Every entry in this file is a machine-learned estimate of what the listed functional would return, not a calculated or measured result. Some random noise has been added.

The predicted relaxed film-substrate work of separation for the W(110)/TaN-ended ε-Fe2N-type Ta2N(10-11) stack with Ti impurities at 2.1e14 cm⁻² between the layers (remark: not checked against measurements), using ML-r2SCAN, is about 3.5 J/m².
The ML-r2SCAN relaxed separation work for Al(001) on cubic perovskite-type SrVO3(110) with a sheet density of 5.7e14 Si atoms per cm² where the two meet (remark: not checked against measurements) is about 0.64 J/m².
The predicted neutral-state binding energy for Na on the Ge sublattice with interstitial N as its nearest neighbour in germanium, using ML-HSE06, is 2.02 eV.
For reference, the ML-r2SCAN+rVV10 relaxed separation work (lower of the values for leaving the impurity on the film or on the substrate) for a layer of Au(111) on a substrate of FeSi-type CoSi(110) with 2.5 N atoms per square nanometre sandwiched between them (remark: this method has passed no lab check, and failed one on pairs that react) is 2.1 J/m2.
The segregation energy (minimum dopant energy over interface sites minus its energy within the semiconductor) for the PdCu3 (relaxed from COD 5910109)/SiGe(110) interface with Co at an interstitial site (remark: an idealized interface), according to ML-r2SCAN, is -1.5 eV.
